Surrogate-model predictions

Task: estimate the ML-predicted r2SCAN+rVV10 result for InSiTe3(0001) (P-31m)/HfO2(111) (Fm-3m).
Answer: work of separation 0.3 J/m2

Task: estimate the ML-predicted r2SCAN+rVV10 result for ZrSe3(001) (P21/m)/BaCO3(101) (Pnma).
Answer: work of separation 0.27 J/m2

Task: estimate the ML-predicted r2SCAN+rVV10 result for PdCoO2(01-15) (R-3m)/SnO2(101) (P42/mnm) (remark: this method failed a lab check: work of separation).
Answer: work of separation 1.79 J/m2

Task: estimate the ML-predicted r2SCAN+rVV10 result for RuGe(100) (P213)/Ca4Bi2O(001) (I4/mmm).
Answer: work of separation 1.91 J/m2